These calculated values have been blurred a little, so none is exact

silicon, C on Si's site next to interstitial C by approximate HSE06 => fixed-charge binding energy (q = 0) 1 eV
monoclinic HfO2, nearest-neighbor pair of Si substituting for Hf and Nb substituting for Hf by approximate HSE06 => ε(0/-1) above the valence band maximum 3.4 eV